At the ML-DFT-r2SCAN level, a crystalline Zr3TaC4 electrode on a-ZrO2 (remark: a learned potential made the glass) shows an unrelaxed work of separation of 1.98 J/m².
According to ML-DFT-r2SCAN, a Cd3Ru electrode on a-SiO2 (remark: a learned potential made the glass) has an unrelaxed work of separation of 0.14 J/m².
According to ML-DFT-r2SCAN, a Tc3Y electrode on a-Al2O3 (remark: a learned potential made the glass) has an unrelaxed work of separation of 2.85 J/m².
At the ML-DFT-r2SCAN level, a LaNb electrode on a-SiO2 (remark: a learned potential made the glass) shows an unrelaxed work of separation of 2.32 J/m².
At the ML-DFT-r2SCAN level, a largely disordered Ta3Tc electrode on a-Al2O3, interfacial oxygen 7 nm⁻² (remark: a learned potential made the glass) shows an unrelaxed work of separation of 2.17 J/m².
According to ML-DFT-r2SCAN, an AuNb electrode on a-ZrO2 (remark: a learned potential made the glass) has an unrelaxed work of separation of 1.60 J/m².
According to ML-DFT-r2SCAN, a largely disordered Ba3Ni electrode on a-HfO2, interfacial oxygen 2 nm⁻² (remark: a learned potential made the glass) has an unrelaxed work of separation of 2.72 J/m².
According to ML-DFT-r2SCAN, a NiTa electrode on a-HfO2 (remark: a learned potential made the glass) has an unrelaxed work of separation of 3.00 J/m².
According to ML-DFT-r2SCAN, a Pb3Bi electrode on a-Al2O3 (remark: a learned potential made the glass) has an unrelaxed work of separation of 0.25 J/m².
According to ML-DFT-r2SCAN, La3Ag on amorphous ZrO2 (remark: a learned potential made the glass) has an unrelaxed work of separation of 3.73 J/m².
At the ML-DFT-r2SCAN level, a Nb3Tl electrode on a-Al2O3 (remark: a learned potential made the glass) shows an unrelaxed work of separation of 1.00 J/m².
At the ML-DFT-r2SCAN level, a MoZr electrode on a-HfSiO4, interfacial oxygen 4.5 nm⁻² (remark: a learned potential made the glass) shows an unrelaxed work of separation of 2.23 J/m².
At the ML-DFT-r2SCAN level, crystalline HfNb on amorphous ZrO2 (remark: a learned potential made the glass) shows an unrelaxed work of separation of 4.11 J/m².
According to ML-DFT-r2SCAN, a crystalline Ta3YN4 electrode on a-HfO2 (remark: a learned potential made the glass) has an unrelaxed work of separation of 1.83 J/m².
At the ML-DFT-r2SCAN level, an AlCo electrode on a-SiO2 (remark: a learned potential made the glass) shows an unrelaxed work of separation of 0.74 J/m².
According to ML-DFT-r2SCAN, a Sn3Ga electrode on a-SiO2 (remark: a learned potential made the glass) has an unrelaxed work of separation of 0.07 J/m².
At the ML-DFT-r2SCAN level, crystalline Y3MoC4 on amorphous HfO2 with 7 O/nm² between them (remark: a learned potential made the glass) shows an unrelaxed work of separation of 2.94 J/m².
According to ML-DFT-r2SCAN, a crystalline HfZrN2 electrode on a-Al2O3, interfacial oxygen 2 nm⁻² (remark: a learned potential made the glass) has an unrelaxed work of separation of 3.55 J/m².
At the ML-DFT-r2SCAN level, a Ba3Ti electrode on a-Al2O3 (remark: a learned potential made the glass) shows an unrelaxed work of separation of 2.59 J/m².
According to ML-DFT-r2SCAN, Nb3Pb on amorphous HfO2 with 7 O/nm² between them (remark: a learned potential made the glass) has an unrelaxed work of separation of 2.60 J/m².
According to ML-DFT-r2SCAN, a crystalline YZrN2 electrode on a-Al2O3 (remark: a learned potential made the glass) has an unrelaxed work of separation of 1.92 J/m².
At the ML-DFT-r2SCAN level, a largely disordered Hf3Pt electrode on a-HfSiO4, interfacial oxygen 2 nm⁻² (remark: a learned potential made the glass) shows an unrelaxed work of separation of 3.09 J/m².
At the ML-DFT-r2SCAN level, ReTi on amorphous HfSiO4 with 7 O/nm² between them (remark: a learned potential made the glass) shows an unrelaxed work of separation of 2.23 J/m².
According to ML-DFT-r2SCAN, a CrZr electrode on a-HfO2 (remark: a learned potential made the glass) has an unrelaxed work of separation of 3.51 J/m².